Crystal & Space group & Case & Functional & Remark & Result \\
\hline
(114) As$_2$CdGe surface & No. 122 & - & ML-r²SCAN+rVV10 & - & surface energy 0.77 J/m2 \\
tetragonal TaO$_2$(101)/cubic MgAl$_2$O$_4$(111), fit 2 & - & - & ML-r²SCAN+rVV10 with HSE06 band edges & this method failed a lab check & electron barrier 2.37 eV \\
glassy Ge$_{31}$Sb$_4$Se$_{40}$Ga$_{25}$ & - & - & ML-r²SCAN+D3 & a learned potential made the glass & formation energy -0.28 eV/atom \\
TaAl2B4 & Immm & (011) surface & ML-r2SCAN & - & work function 4.33 eV \\
YZrTiZn3 & P4/mmm & - & ML-r2SCAN & - & plasma frequency 2.49 eV \\
Be$_2$NiO$_6$U & No. 14 & - & ML-r2SCAN & - & static permittivity 13.0 \\
(210) AlIrTa$_6$ surface & No. 200 & - & ML-r2SCAN & - & work function 4.28 eV \\
InAlAs (43.75% In)/In$_{0.6875}$Al$_{0.1875}$Ga$_{0.125}$As heterojunction, pseudomorphic on In$_{0.9375}$Ga$_{0.0625}$As(110) & - & - & ML-HSE06+SOC & this method failed a lab check & hole barrier from the first layer into the second -0.11 eV \\